Machine-learning estimates for possibly hypothetical materials (not first-principles results)

crystal, symmetry, system, theory, result
orthorhombic O4SnTi, Cmmm, temperature: 300, ML-r2SCAN, "κL (avg., isotopically pure, 300 K, r2SCAN-BTE) 18 W/m-K"
trigonal Ba6Cl2O12Ru3, P-3m1, temperature: 300, ML-r2SCAN, "κL (avg., isotopically pure, 300 K, r2SCAN-BTE) 1.1 W/m-K"
tetragonal Ce2Li8O14SrV2, I-4m2, temperature: 300, ML-r2SCAN, "κL (avg., isotopically pure, 300 K, r2SCAN-BTE) 2.4 W/m-K"
trigonal BN2Tl, P3m1, -, ML-r2SCAN+rVV10, "κL (avg., isotopically pure, 300 K, r2SCAN-BTE) 12 W/m-K"
tetragonal Ba2HgN2, I4/mmm, -, ML-r2SCAN, "κL (avg., isotopically pure, 300 K, r2SCAN-BTE) 2.7 W/m-K"
PtSi8C9, P213, temperature: 300, ML-r2SCAN, "κL (avg., isotopically pure, 300 K, r2SCAN-BTE) 67 W/m-K"
LiSrYS3, Pnma, -, ML-r2SCAN+rVV10, "κL (avg., isotopically pure, 300 K, r2SCAN-BTE) 3.2 W/m-K"
SrGa3Cr9O19, P-3m1, at 300 K, ML-r2SCAN+U, lattice contribution to thermal conductivity in the isotopically pure limit 8 W/m-K
Ca5Si6O17·5H2O, Cm, at 300 K, ML-r2SCAN+rVV10, lattice contribution to thermal conductivity in the isotopically pure limit 3.0 W/m-K
tetragonal Ca11O18SSi4, I4/mmm, at a temperature of 300 K, ML-r2SCAN, lattice contribution to thermal conductivity in the isotopically pure limit 1.9 W/m-K
monoclinic Ac4Rb4Se7Te, Cm, -, ML-r2SCAN, "κL (avg., isotopically pure, 300 K, r2SCAN-BTE) 1.5 W/m-K"
tetragonal KNiPS4, P4_2/mnm, at a temperature of 300 K, ML-r2SCAN+rVV10, lattice contribution to thermal conductivity in the isotopically pure limit 1.2 W/m-K